Surrogate-model predictions

aluminum(111) in contact with molybdenum diboride (01$\bar{1}$2) | surrogate r²SCAN+rVV10 (remark: this method has passed no lab check, and failed one on pairs that react) | work of separation 3.03 J/m²
PtIn$_2$(110) [Fm$\bar{3}$m]/zinc telluride (100) [F$\bar{4}$3m] interface | surrogate r²SCAN+rVV10 (remark: this method failed a lab check: work of separation) | work of separation 0.89 J/m²
P63/mcm Zr5Al3C(10-10) on Pm-3m Ti3AlN(110) | surrogate r²SCAN+rVV10 | work of separation 3.58 J/m²
SrHg(110) [Pm$\bar{3}$m]/ruthenium dioxide (100) [P4$_2$/mnm] interface | surrogate r²SCAN+rVV10 | work of separation 2.59 J/m²
R-3 Pd20Te7(11-20) on I41md TaAs(103) | surrogate r²SCAN+rVV10 | work of separation 1.97 J/m²
lead(111) [Fm$\bar{3}$m]/zirconium monogermanide (001) [Pnma] interface | surrogate r²SCAN+rVV10 | work of separation 1.39 J/m²
ZrRu(110) [Pm$\bar{3}$m]/YRh$_2$(111) [Fd$\bar{3}$m] interface | surrogate r²SCAN+rVV10 | work of separation 3.48 J/m²
Cu$_2$SnTe$_3$(010) [Imm2]/potassium bismuthide (0001) [P6$_3$/mmc] interface | surrogate r²SCAN+rVV10 (remark: this method failed a lab check: work of separation) | work of separation 0.84 J/m²